A fitted model's guesses for materials that may not exist (not first-principles results).

We ran ML-r²SCAN on Na$_2$Ti$_2$NbO$_{15}$As$_3$ in #156 and found that its B$_0$ is 90 GPa. When HgAgGa$_2$In$_6$Te$_8$ in #99 is calculated with ML-r2SCAN+rVV10, the B$_0$ is 35.0 GPa. When Si$_3$GeAs$_4$SeS$_3$ in #1 is calculated with ML-r2SCAN+rVV10, the B$_0$ is 28.7 GPa. We ran ML-r2SCAN+rVV10 on In$_2$HgSe$_2$O$_2$ in #216 and found that its B$_0$ is 90 GPa.